Predictions of a model fitted to DFT for known or invented materials:

When bilayer V2NiSe6 is calculated with ML-r2SCAN+rVV10 (remark: this method failed a lab check), the ideal work of separation is 0.365 J/m².